Throughout this document, values are a machine-learned model's estimates of what the named functional would produce, not calculations or measurements. Some random noise has been added.

The ML-estimated r2SCAN prediction for the best-site segregation energy (interface minus semiconductor interior) of substitutional Sb at the SiGe(110) face beneath a layer of YSb (remark: an idealized interface) is about -1.7 eV.
We consider the first-neighbour pair formed by substitutional Se on the Si site and a single Ni interstitial in SiGe, for which the ML-estimated HSE06 pair dissociation energy (energy needed to split the neutral pair into isolated neutral defects) is 0.5 eV.
For the relaxed work of adhesion for Sb(0001) in contact with S-ended 211 MAX-type Ti2SC(0001) across an interface containing 3.8e14 atoms/cm² of C (remark: this method has passed no lab check, and failed one on pairs that react), the ML-estimated r2SCAN+rVV10 value is about 0.3 J/m².
Result for an overlayer of Pd(111) on TiN(110) (rock salt structure) with 9.1e14 atoms/cm² of H at the buried interface (remark: this method has passed no lab check, and failed one on pairs that react), ML-estimated r2SCAN+rVV10 level, relaxed work of separation (impurity left on the energetically preferred surface): 2.38 J/m2.
If ML-estimated r2SCAN is used for an extra Co atom between lattice sites at the plane of contact between ScSi (CrB type) and SiGe(001) (remark: an idealized interface), the resulting segregation energy (minimum dopant energy over interface sites minus its energy within the semiconductor) is -2.3 eV.
The ML-estimated r2SCAN functional places the relaxed separation work for an overlayer of In(101) on Ta-ended Ta2N(0001) (ε-Fe2N structure) with a sheet density of 1.2e15 Cl atoms per cm² at the buried interface (remark: not checked against measurements) at 0.2 J/m2.
Method: ML-estimated HSE06; property: binding energy (drop in energy from two distant neutral defects to one neutral pair); structure: the first-neighbour pair formed by interstitial Mn and one Ta atom in place of a host Ge atom in SiGe, ordered as zinc blende (the real alloy is random); value: 0.9 eV.
Note that the ML-estimated HSE06 pair binding energy for a single Cr atom replacing Sn in the first coordination shell of substitutional F on the O site in SnO2 (P42/mnm) (remark: all defects neutral) is 1.8 eV.
The ML-estimated r2SCAN segregation energy (best interface site versus semiconductor bulk, negative values favour pile-up) for an extra W atom between lattice sites at the junction of NbNi3 and Si(001) (remark: an idealized interface) is about -2.52 eV.
